Machine-learning estimates, not calculations

| Compound | Symmetry | System | Theory | Result |
|---|---|---|---|---|
| beta-Si3N4 | P63/m | Cd on Si's site next to In on Si's site | ML-predicted HSE06 | binding energy Eb (neutral defects, energy cost of separating the pair) 0.46 eV |
| zinc-blende ZnS | F4̄3m | scandium substitutional on zinc paired with a zirconium substitutional on zinc (Sc_{Zn}–Zr_{Zn}) | ML-predicted HSE06 | binding energy Eb (Sc_{Zn} (q = +1) + Zr_{Zn} (q = 0) → (Sc_{Zn}-Zr_{Zn}) (q = +1), energy cost of separating the pair) 0.32 eV |
| monoclinic hafnia | - | niobium substitutional on hafnium paired with a tantalum substitutional on hafnium (Nb_{Hf}–Ta_{Hf}) | ML-predicted HSE06 | binding energy Eb (Nb_{Hf} (q = 0) + Ta_{Hf} (q = +1) → (Nb_{Hf}-Ta_{Hf}) (q = +1), energy cost of separating the pair) 0.06 eV |
| baddeleyite (zirconium dioxide) | - | scandium substitutional on zirconium paired with nickel in an interstitial position (Sc_{Zr}–Niᵢ) | estimated HSE06 | binding energy Eb (Fermi level at the host's own trapped hole's level, energy cost of separating the pair) 0.48 eV |
| zinc-blende boron nitride | - | silicon substitutional on boron paired with copper in an interstitial position (Si_{B}–Cuᵢ) | surrogate HSE06 | binding energy Eb (Si_{B} (q = +1) + Cuᵢ (q = +2) → (Si_{B}-Cuᵢ) (q = +3), energy cost of separating the pair) -1.38 eV |
| 4H-silicon carbide | P6₃mc | carbon self-interstitial paired with chromium in an interstitial position (Cᵢ–Crᵢ) | ML-HSE06 | binding energy Eb (Cᵢ (q = -1) + Crᵢ (q = 0) → (Cᵢ-Crᵢ) (q = -1), energy cost of separating the pair) 2.86 eV |
| hexagonal gallium(III) nitride | - | molybdenum substitutional on gallium paired with an yttrium substitutional on gallium (Mo_{Ga}–Y_{Ga}) | ML-estimated HSE06 | binding energy Eb (Mo_{Ga} (q = +3) + Y_{Ga} (q = 0) → (Mo_{Ga}-Y_{Ga}) (q = +3), energy cost of separating the pair) 0.08 eV |
| IGZO | P2/m | hafnium substitutional on zinc paired with a vacancy on the zinc sublattice (Hf_{Zn}–V_{Zn}), ordered alloy structure | ML-estimated HSE06 | binding energy Eb (EF at the CBM, energy cost of separating the pair) 1.8 eV |
| alpha-aluminum oxide | - | calcium substitutional on aluminum paired with a hafnium substitutional on aluminum (Ca_{Al}–Hf_{Al}) | ML-predicted HSE06 | binding energy Eb (EF at midgap, energy cost of separating the pair) 0.72 eV |
| cubic Y2O3 | Ia-3 | P on Y's site next to interstitial Mn | estimated HSE06 | binding energy Eb (P_{Y} (q = +2) + Mnᵢ (q = +2) → (P_{Y}-Mnᵢ) (q = +4), energy cost of separating the pair) -0.13 eV |
| cuprite (copper(I) oxide) | - | indium substitutional on copper paired with a vacancy on the oxygen sublattice (In_{Cu}–V_{O}) | estimated HSE06 | binding energy Eb (EF at midgap, energy cost of separating the pair) 0.4 eV |
| α-quartz germania | P3₁21 | fluorine substitutional on oxygen paired with a strontium substitutional on germanium (F_{O}–Sr_{Ge}) | ML-HSE06 | binding energy Eb (F_{O} (q = +1) + Sr_{Ge} (q = -2) → (F_{O}-Sr_{Ge}) (q = -1), energy cost of separating the pair) 3.08 eV |
| zinc-blende aluminum arsenide | F4̄3m | gallium substitutional on aluminum paired with a strontium substitutional on aluminum (Ga_{Al}–Sr_{Al}) | ML-estimated HSE06 | binding energy Eb (Ga_{Al} (q = 0) + Sr_{Al} (q = 0) → (Ga_{Al}-Sr_{Al}) (q = 0), energy cost of separating the pair) 0.12 eV |
| monoclinic gallium(III) oxide | - | boron substitutional on gallium paired with the oxygen self-interstitial (B_{Ga}–Oᵢ) | surrogate HSE06 | binding energy Eb (neutral defects, energy cost of separating the pair) 0.78 eV |
| HfZrO4 | Pc | Re on Zr's site next to S on O's site, an ordered alloy | ML-HSE06 | binding energy Eb (neutral defects, energy cost of separating the pair) 0.64 eV |
| 2H-molybdenum disulphide | P6₃/mmc | iron substitutional on molybdenum paired with an oxygen substitutional on sulfur (Fe_{Mo}–O_{S}) | surrogate HSE06 | binding energy Eb (Fe_{Mo} (q = 0) + O_{S} (q = 0) → (Fe_{Mo}-O_{S}) (q = 0), energy cost of separating the pair) 0.01 eV |